Estimates for ideal, clean interfaces

* film of Rh(110) [Fm-3m] on SrHfO3(001) [Pnma]: estimated r2SCAN+rVV10 (remark: this method failed a lab check: work of separation) work of separation per unit area 1.7 J/m²
* film of NbAs(101) [I4_1md] on BaF2(110) [Fm-3m]: estimated r2SCAN+rVV10 (remark: this method failed a lab check: work of separation) work of separation per unit area 0.8 J/m²
* film of TaS3(10-2) [P2_1/m] on Mn2Au(001) [I4/mmm]: estimated r2SCAN+rVV10 work of separation per unit area 2.1 J/m²
* film of LaPb3(111) [Pm-3m] on KN3(100) [I4/mcm]: estimated r2SCAN+rVV10 (remark: this method failed a lab check: work of separation) work of separation per unit area 0.6 J/m²
* film of SrMg(100) [Pm-3m] on SrCaSi(001) [Pnma]: estimated r2SCAN+rVV10 (remark: this method failed a lab check: work of separation) work of separation per unit area 1.1 J/m²
* Mg(0001) deposited on Hf-terminated aluminium diboride-type HfB2(0001): estimated r2SCAN+rVV10 (remark: this method has passed no lab check, and failed one on pairs that react) interface separation energy 2.6 J/m²
* Pmmn Ag3Sn(001) on R-3m RbHoO2(0001): estimated r2SCAN+rVV10 (remark: this method failed a lab check: work of separation) work of separation per unit area 0.4 J/m²
* film of NiSi(111) [Pnma] on CuAl(001) [C2/m]: estimated r2SCAN+rVV10 work of separation per unit area 3.4 J/m²